Compound	Space group	Functional	Calculated density [g cm⁻³]
tetragonal CaCoF₄	I4/mcm	ML-r²SCAN+U	3.86
tetragonal NiNbS₂	I4/mmm	ML-r2SCAN	5.24
cubic GeF₃	Pm-3m	ML-r2SCAN	3.51
tetragonal GaSiO₃	P4₃2₁2	ML-r2SCAN	3.68
monoclinic Y₈CuGa₂	C2/m	ML-r2SCAN	5.11
Hg8Pb3	P-1	ML-r2SCAN	12.2
rhombohedral SrCd₃Ti₄O₁₂	R-3	ML-r2SCAN	5.91
Ca3Mg6Te2Se3S4	Pna21	ML-r²SCAN+rVV10	3.27
Zr21Be9Co6B2	P-3m1	ML-r2SCAN	6.16
monoclinic CaSc₅O₆	C2/m	ML-r²SCAN+rVV10	4.34
monoclinic C₆H₁₈Cl₄As₂Re	P2₁/c	ML-r²SCAN+rVV10	2.55
orthorhombic GaAu₃Ru	Cmcm	ML-r2SCAN	15.5
hexagonal BaGe₄O₉	P-6c2	ML-r²SCAN+rVV10	4.99
Ba15Ra5Be12Sn8I32	P1	ML-r²SCAN+rVV10	4.98
monoclinic Ni₃MgTe₈	P2/m	ML-r2SCAN	6.82
orthorhombic ZnHf₆N₄	Cmcm	ML-r2SCAN	13.2